Machine-learning estimates, not calculations

CuTe (001) covered by Pt2Si (112)
functional: ML-estimated r2SCAN+rVV10
separation work: 0.9 J m⁻²

NdS (100) covered by YSe (100)
functional: ML-estimated r2SCAN+rVV10
separation work: 1.4 J m⁻²

Pm-3m YMg(100) on F-43m SiGe(110)
functional: ML-estimated r2SCAN+rVV10
remark: this method failed a lab check: work of separation
separation work: 2.9 J m⁻²

SrO (100) covered by TaB (111)
functional: ML-estimated r2SCAN+rVV10
remark: this method failed a lab check: work of separation
separation work: 1.4 J m⁻²

CaGa2As2 (11-20) covered by Li (110)
functional: ML-estimated r2SCAN+rVV10
remark: this method failed a lab check: work of separation
separation work: 1.6 J m⁻²

Cu2SiS3 (010) covered by FeRh (110)
functional: ML-estimated r2SCAN+rVV10
remark: this method failed a lab check: work of separation
separation work: 2.1 J m⁻²

P42/mnm MgH2(110) on F-43m VFeSb(110)
functional: ML-estimated r2SCAN+rVV10
separation work: 1.6 J m⁻²

LuPd (100) covered by Ir (111)
functional: ML-estimated r2SCAN+rVV10
separation work: 5 J m⁻²